Machine-learning estimates, not calculations

Formula, Case, Theory, Remark, Transition level below conduction band (0/-1) [eV]
ZB GaAs, one Si atom in place of a host As atom directly beside Sc on the Ga sublattice, ML-predicted HSE06, shallow levels aren't counted, 1.2